ML-DFT-HSE06 gives substitutional nitrogen on the selenium site in S2Sc2Se (Immm) (remark: further charges may be stable) a trap level Et − Ev (0/-) of 0.3 eV.

ML-HSE06 with spin–orbit coupling predicts that the GaAs0.0625Sb0.9375/In0.6875Ga0.3125As heterojunction, (001) orientation, at the in-plane lattice constant of In0.75Al0.25As (remark: this method failed a lab check) has a valence band offset of GaAs0.0625Sb0.9375 with respect to In0.6875Ga0.3125As of 0.6 eV.

ML-r2SCAN with HSE06 band edges predicts that the YB12–ZnO(000-1) interface (remark: this method failed a lab check) has a ΦBn of -0.1 eV.

ML-DFT-r2SCAN gives Hf4Mg9Ni3O20 (P21/c) a ΔEf of -2.9 eV/atom.

ML-r2SCAN+rVV10 predicts that Fe(110) on WSi2(110) (molybdenum disilicide structure) (remark: this method failed a lab check) has an interfacial cleavage energy of 4.6 J m⁻².

ML-DFT-r2SCAN gives ordered Si0.5Ge0.5Ag2O3 (P-1) a total (electronic + ionic) dielectric constant of 10.

ML-DFT-r2SCAN predicts that Ba4Cu3BiTe5As3 (Pmmm) has a ΔEf of -1.0 eV/atom.

an ML model of a dielectric-dependent hybrid with spin–orbit coupling gives the LaAl0.75Y0.25O3/PbHfO3 heterojunction, (001) orientation, at the in-plane lattice constant of BiInO3 (remark: this method failed a lab check) a valence band offset of LaAl0.75Y0.25O3 with respect to PbHfO3 of -0.7 eV.